## monoclinic Pd2Al2Bi (space group Pc, monoclinic)
ML-r2SCAN results
plasmonic quality −ε1/ε2 at 633 nm: 0.18

## orthorhombic Ca3Zn2In2 (space group Cmmm, orthorhombic)
ML-r2SCAN results
resistivity times mean free path along best axis: 10.4 ×10⁻¹⁶ Ω m²